A fitted model's guesses for known or invented materials (not calculations)

Zr2RhIr (space group Cmcm) by ML-r²SCAN -> reflectance at a wavelength of 550 nm 50.8 %
Hf3Mg2RuIr2Zn (space group Amm2) by ML-r²SCAN -> reflectance at a wavelength of 550 nm 50.0 %
CrSeTe (space group P3m1) by ML-r2SCAN+rVV10 -> reflectance at a wavelength of 550 nm 36.4 %
Pd3Ag (space group Imma) by ML-r²SCAN -> reflectance at a wavelength of 550 nm 62.6 %